Estimates, from a fitted model

# ML-estimated E_g [eV]; ML-estimated volume per atom [Å³]
KSbO2 is 2.9 19.1
TlIn0.05Ga0.95S2 (I4/mcm, tetragonal) is 2.5 24
H1.8Cl0.2 is 10.6 12.9
Cs4GaPb2Cl15 is 2.9 32
In0.35Ga1.65HgSe4 is 1.9 26
CrFe0.6Bi1.4Br2O11 is 2.1 14.7
RbCoI3 (R3m, rhombohedral) is 2.2 37
NaTi2BO6 is 3.5 11.1
Sr0.8Sn0.2Te is 1.8 35
NaVCuO4 is 2.0 11.9
Ge0.9Sn0.1Sb6Te10 is 0.35 31
Zn0.97Mn0.03Te is 2.3 28
Al1.09Ga0.91N2 is 4.6 10.9
SnO0.06Te0.94 is 0.25 31
Eu2MnTe6O16 is 2.4 15.4
SnB3.25Al0.75O7 is 4.6 9.3
Rb1.2Cs0.8TeBr6 (Fm-3m, cubic) is 2.1 36
Gd3HoO6 is 5.3 15.4
Ni(InSe2)2 is 1.0 25
Li0.47Na0.53GdO3 is 4.2 12.2
K2NaGdCl6 is 5.7 28
Sn3AsS4Br (P63mc, hexagonal) is 1.7 26
Y4CrAsO9 is 2.6 13.2
Ge0.6Sn0.4S is 1.4 22